However they are worded, all statements below give machine-learned estimates of the named method's results, not calculations or measurements. Some random noise has been added.

Checked the surrogate HSE06 pair dissociation energy (energy needed to split the neutral pair into isolated neutral defects) for a single Fe atom replacing Mo as a nearest neighbour of a single Si atom replacing S in monolayer MoS2 and got about 1.7 eV.
Evaluating the pair binding energy (neutral charge states, negative if unbound) for Cl occupying one S site and the N_S substitutional defect on neighbouring sites in ZnS with surrogate HSE06 gives 3.5 eV.
Evaluating the pair stabilization energy (energy saved by combining two neutral defects into a neutral complex) for Ru substituting for La as a nearest neighbour of one C atom in an interstitial position in La2O3 (P-3m1) with surrogate HSE06 gives about 3.4 eV.
Within surrogate r2SCAN, the segregation energy (minimum dopant energy over interface sites minus its energy within the semiconductor) for the OsB2/Ge(001) interface with the C-on-Ge substitution (remark: an idealized interface) comes to -0.4 eV.
System: a complex of a single S interstitial and substitutional Hf on the Ge site at nearest-neighbour separation in Ge (Fd-3m); functional: surrogate HSE06; association energy (energy released on pairing, with all species neutral): 1.9 eV.
The surrogate HSE06 result for the neutral complex binding energy of a vacancy left by a missing W atom in bulk 2H-WSe2 after capturing the vanadium interstitial is 5.4 eV.
